In0.5Ga0.5Sb/In0.25Al0.75As0.4375Sb0.5625 on InP(001) was studied in ML-HSE06 + SOC (remark: this method failed a lab check), where its conduction band offset (In₀.₂₅Al₀.₇₅As₀.₄₃₇₅Sb₀.₅₆₂₅ relative to In₀.₅Ga₀.₅Sb) equals 0.35 eV.
the GaSb₀.₉₃₇₅As₀.₀₆₂₅/In₀.₃₁₂₅Al₀.₅₆₂₅Ga₀.₁₂₅Sb interface, coherently strained to (001)-oriented GaSb was studied in ML-HSE06 + SOC (remark: this method failed a lab check), where its conduction band offset (In₀.₃₁₂₅Al₀.₅₆₂₅Ga₀.₁₂₅Sb relative to GaAs₀.₀₆₂₅Sb₀.₉₃₇₅) equals 0.52 eV.
In0.125Al0.8125Ga0.0625As0.0625P0.9375/GaAs on Ge(110) was studied in ML-HSE06 + SOC (remark: this method failed a lab check), where its conduction band offset (GaAs relative to In₀.₁₂₅Al₀.₈₁₂₅Ga₀.₀₆₂₅As₀.₀₆₂₅P₀.₉₃₇₅) equals 0.04 eV.
Si0.5Ge0.40625Sn0.09375/Si0.15625Ge0.84375 on Si0.25Ge0.75(001) was studied in ML-HSE06 + SOC (remark: this method failed a lab check), where its conduction band offset (Si₀.₁₅₆₂₅Ge₀.₈₄₃₇₅ relative to Si₀.₅Ge₀.₄₀₆₂₅Sn₀.₀₉₃₇₅) equals 0.19 eV.
Within ML-HSE06 + SOC, the MgSe₀.₈₁₂₅S₀.₁₈₇₅/Al₀.₅In₀.₅As interface, coherently strained to (001)-oriented In₀.₇₅Al₀.₂₅As (remark: this method failed a lab check) is found to have a conduction band offset (In₀.₅Al₀.₅As relative to MgS₀.₁₈₇₅Se₀.₈₁₂₅) of -0.54 eV.
Within ML-HSE06 + SOC, the AlSb₀.₃₁₂₅P₀.₆₈₇₅/Al₀.₆₂₅In₀.₃₇₅P interface, coherently strained to (001)-oriented Si (remark: this method failed a lab check) is found to have a conduction band offset (In₀.₃₇₅Al₀.₆₂₅P relative to AlP₀.₆₈₇₅Sb₀.₃₁₂₅) of 0.12 eV.
Within ML-HSE06 + SOC, the In₀.₆₈₇₅Ga₀.₃₁₂₅As₀.₅₆₂₅P₀.₄₃₇₅/AlSb₀.₃₇₅As₀.₆₂₅ interface, coherently strained to (110)-oriented Ge (remark: this method failed a lab check) is found to have a conduction band offset (AlAs₀.₆₂₅Sb₀.₃₇₅ relative to In₀.₆₈₇₅Ga₀.₃₁₂₅As₀.₅₆₂₅P₀.₄₃₇₅) of 0.17 eV.
Within ML-HSE06 + SOC, the Ga₀.₆₈₇₅In₀.₃₁₂₅As/In₀.₅Al₀.₅As₀.₆₈₇₅Sb₀.₃₁₂₅ interface, coherently strained to (001)-oriented GaAs (remark: this method failed a lab check) is found to have a conduction band offset (In₀.₅Al₀.₅As₀.₆₈₇₅Sb₀.₃₁₂₅ relative to In₀.₃₁₂₅Ga₀.₆₈₇₅As) of 0.37 eV.
Within ML-HSE06 + SOC, the ZnO/Al₀.₈₇₅In₀.₁₂₅N interface, coherently strained to (10−10)-oriented GaN (remark: this method failed a lab check) is found to have a conduction band offset (In₀.₁₂₅Al₀.₈₇₅N relative to ZnO) of 0.91 eV.
the Ga₀.₈₁₂₅Al₀.₁₈₇₅As/AlP₀.₉₃₇₅As₀.₀₆₂₅ interface, coherently strained to (001)-oriented GaAs was studied in ML-HSE06 + SOC (remark: this method failed a lab check), where its conduction band offset (AlAs₀.₀₆₂₅P₀.₉₃₇₅ relative to Al₀.₁₈₇₅Ga₀.₈₁₂₅As) equals -0.44 eV.
Within ML-HSE06 + SOC, Hg0.6875Cd0.3125Te/Hg0.5Mg0.5S0.25Te0.75 on In0.125Al0.875Sb(001) (remark: this method failed a lab check) is found to have a conduction band offset (Hg₀.₅Mg₀.₅S₀.₂₅Te₀.₇₅ relative to Hg₀.₆₈₇₅Cd₀.₃₁₂₅Te) of 0.45 eV.
the Zn₀.₄₃₇₅Cd₀.₁₂₅Mg₀.₄₃₇₅S₀.₁₂₅Se₀.₈₁₂₅Te₀.₀₆₂₅/MgTe₀.₂₅S₀.₇₅ interface, coherently strained to (001)-oriented GaAs₀.₃₁₂₅P₀.₆₈₇₅ was studied in ML-HSE06 + SOC (remark: this method failed a lab check), where its conduction band offset (MgS₀.₇₅Te₀.₂₅ relative to Zn₀.₄₃₇₅Cd₀.₁₂₅Mg₀.₄₃₇₅S₀.₁₂₅Se₀.₈₁₂₅Te₀.₀₆₂₅) equals 0.26 eV.